Estimated by a model fitted to DFT

| formula | functional | remark | result |
|---|---|---|---|
| W(111) (Im-3m)/trigonal HfTe2(0001) interface | ML-estimated r²SCAN+rVV10 | - | work per unit area to separate the interface into two free surfaces 1.49 J/m2 |
| Pnma PtSi(100) on Pnnm Ti2Se(110) | ML-estimated r²SCAN+rVV10 | - | work per unit area to separate the interface into two free surfaces 3.54 J/m2 |
| cubic TbZn(111)/cubic TiTc(100) interface | ML-estimated r²SCAN+rVV10 | - | work per unit area to separate the interface into two free surfaces 3.81 J/m2 |
| interface between Nb(110) and WSi2(110) (molybdenum disilicide structure) | ML-estimated r²SCAN+rVV10 | this method has passed no lab check, and failed one on pairs that react | reversible work per unit area to separate the interface into two free surfaces 4.66 J/m2 |
| P6/mmm ThNi2(10-10) on P21/m MoTe2(001) | ML-estimated r²SCAN+rVV10 | - | work per unit area to separate the interface into two free surfaces 1.81 J/m2 |
| orthorhombic SrSn(111)/cubic ScRh3(110) interface | ML-estimated r²SCAN+rVV10 | - | work per unit area to separate the interface into two free surfaces 2.87 J/m2 |
| cubic ScNi2(110)/tetragonal NbP(001) interface | ML-estimated r²SCAN+rVV10 | - | work per unit area to separate the interface into two free surfaces 4.61 J/m2 |
| cubic ZnTe(110)/orthorhombic PdSe2(001) interface | ML-estimated r²SCAN+rVV10 | - | work per unit area to separate the interface into two free surfaces 0.24 J/m2 |
| cubic YPd3(111)/rhombohedral GeSb2Te4(0001) interface | ML-estimated r²SCAN+rVV10 | this method failed a lab check: work of separation | work per unit area to separate the interface into two free surfaces 1.39 J/m2 |
| cubic YAg(111)/cubic V(100) interface | ML-estimated r²SCAN+rVV10 | - | work per unit area to separate the interface into two free surfaces 2.76 J/m2 |
| Pm-3m VTc(111) on P63/m Sr3GaN3(0001) | ML-estimated r²SCAN+rVV10 | this method failed a lab check: work of separation | work per unit area to separate the interface into two free surfaces 3.34 J/m2 |
| hexagonal Cr2AlC(0001)/hexagonal Ti5Si3(10-10) interface | ML-estimated r²SCAN+rVV10 | - | work per unit area to separate the interface into two free surfaces 5.25 J/m2 |
| F-43m ScPtSb(100) on F-43m TiPtSn(100) | ML-estimated r²SCAN+rVV10 | - | work per unit area to separate the interface into two free surfaces 3.03 J/m2 |
| orthorhombic Pd2B(110)/monoclinic BiO2(111) interface | ML-estimated r²SCAN+rVV10 | this method failed a lab check: work of separation | work per unit area to separate the interface into two free surfaces 1.86 J/m2 |
| interface between Ca(001) and SiO2(111) (α-cristobalite structure) | ML-estimated r²SCAN+rVV10 | this method failed a lab check: a work of adhesion's change between two substrates | reversible work per unit area to separate the interface into two free surfaces 1.46 J/m2 |
| Fm-3m Au(100) on Cmce KO(010) | ML-estimated r²SCAN+rVV10 | this method failed a lab check: work of separation | work per unit area to separate the interface into two free surfaces 0.66 J/m2 |
| P-3m1 Ti2O(10-10) on Fm-3m NaBr(100) | ML-estimated r²SCAN+rVV10 | this method failed a lab check: work of separation | work per unit area to separate the interface into two free surfaces 0.7 J/m2 |
| R-3m PdCoO2(01-15) on I41/amd HfSiO4(110) | ML-estimated r²SCAN+rVV10 | this method failed a lab check: work of separation | work per unit area to separate the interface into two free surfaces 1.04 J/m2 |
| orthorhombic ZrSi(001)/cubic Rh(100) interface | ML-estimated r²SCAN+rVV10 | - | work per unit area to separate the interface into two free surfaces 4.9 J/m2 |
| P213 PtAl(100) on Pm-3m YbPd(110) | ML-estimated r²SCAN+rVV10 | - | work per unit area to separate the interface into two free surfaces 2.56 J/m2 |
| P6/mmm ThNi2(0001) on Pnma YFeO3(110) | ML-estimated r²SCAN+rVV10 | this method failed a lab check: work of separation | work per unit area to separate the interface into two free surfaces 2.77 J/m2 |
| cubic SrF2(110)/orthorhombic SrZrO3(001) interface | ML-estimated r²SCAN+rVV10 | - | work per unit area to separate the interface into two free surfaces 0.93 J/m2 |
| Pnma Co2Si(101) on Pbcn Mo2C(010) | ML-estimated r²SCAN+rVV10 | - | work per unit area to separate the interface into two free surfaces 4.97 J/m2 |
| cubic Nb(110)/cubic LiBr(110) interface | ML-estimated r²SCAN+rVV10 | this method failed a lab check: work of separation | work per unit area to separate the interface into two free surfaces 0.76 J/m2 |
| Pm-3m TbHg(100) on P-6m2 ZrTe(10-11) | ML-estimated r²SCAN+rVV10 | - | work per unit area to separate the interface into two free surfaces 2.46 J/m2 |
| rhombohedral Ni3Se2(01-12)/tetragonal ThCl4(101) interface | ML-estimated r²SCAN+rVV10 | this method failed a lab check: work of separation | work per unit area to separate the interface into two free surfaces 0.32 J/m2 |
| hexagonal Tm(10-10)/cubic HoHg(110) interface | ML-estimated r²SCAN+rVV10 | - | work per unit area to separate the interface into two free surfaces 2.28 J/m2 |
| tetragonal MoSi2(110)/cubic C(111) interface | ML-estimated r²SCAN+rVV10 | this method failed a lab check: work of separation | work per unit area to separate the interface into two free surfaces 5.59 J/m2 |
| R-3m Ti8C5(0001) on Fm-3m Ca(111) | ML-estimated r²SCAN+rVV10 | - | work per unit area to separate the interface into two free surfaces 2.57 J/m2 |
| tetragonal Ga2AsP(100) [zincblende (110)]/trigonal Ac2O3(0001) interface | ML-estimated r²SCAN+rVV10 | - | work per unit area to separate the interface into two free surfaces 1.02 J/m2 |
| rhombohedral Bi(0001)/monoclinic ZrSe3(001) interface | ML-estimated r²SCAN+rVV10 | this method failed a lab check: work of separation | work per unit area to separate the interface into two free surfaces 0.4 J/m2 |
| Pm-3m NbIr3(111) on Fm-3m Mg2Sn(111) | ML-estimated r²SCAN+rVV10 | this method failed a lab check: work of separation | work per unit area to separate the interface into two free surfaces 2.43 J/m2 |